{"compound": "BiO3Sr", "space_group": "R3", "system": "300 K", "method": "ML-r²SCAN+U", "isotopically pure lattice thermal conductivity [W/m·K]": 2.36}
{"compound": "CuRb2TaTe4", "space_group": "Fddd", "system": "300 K", "method": "ML-r2SCAN meta-GGA", "isotopically pure lattice thermal conductivity [W/m·K]": 0.48}
{"compound": "Cd3ZnTe4", "space_group": "R3m", "system": "at 300 K", "method": "ML-r²SCAN+rVV10", "isotopically pure lattice thermal conductivity [W/m·K]": 3.8}
{"compound": "GeMo2O6", "space_group": "R3m", "system": "at 300 K", "method": "ML-r2SCAN meta-GGA", "isotopically pure lattice thermal conductivity [W/m·K]": 28.3}
{"compound": "ordered CdSe0.2S0.8", "space_group": "R3m", "method": "ML-r²SCAN+rVV10", "mean κ_lat at 300 K with no phonon–isotope scattering (r2SCAN phonon BTE) [W/m·K]": 7.0}
{"compound": "SrMgZnP2", "space_group": "P3m1", "method": "ML-r2SCAN meta-GGA", "mean κ_lat at 300 K with no phonon–isotope scattering (r2SCAN phonon BTE) [W/m·K]": 4.6}
{"compound": "BeSe4Zn3", "space_group": "R3m", "method": "ML-r2SCAN meta-GGA", "mean κ_lat at 300 K with no phonon–isotope scattering (r2SCAN phonon BTE) [W/m·K]": 15.8}
{"compound": "F2Hg", "space_group": "P6_3mc", "system": "300 K", "method": "ML-r²SCAN+rVV10", "isotopically pure lattice thermal conductivity [W/m·K]": 1.67}
{"compound": "O7P2V2", "space_group": "C2/m", "system": "300 K", "method": "ML-r²SCAN+U", "isotopically pure lattice thermal conductivity [W/m·K]": 9.9}
{"compound": "Fe3NbO14Sr3Zr2", "space_group": "P321", "system": "300 K", "method": "ML-r²SCAN+U", "isotopically pure lattice thermal conductivity [W/m·K]": 1.24}
{"compound": "ordered BaTe0.25Se0.75", "space_group": "P2/c", "system": "300 K", "method": "ML-r²SCAN+rVV10", "isotopically pure lattice thermal conductivity [W/m·K]": 4.7}
{"compound": "As2PdS4", "space_group": "P-3m1", "system": "300 K", "method": "ML-r²SCAN+rVV10", "isotopically pure lattice thermal conductivity [W/m·K]": 3.9}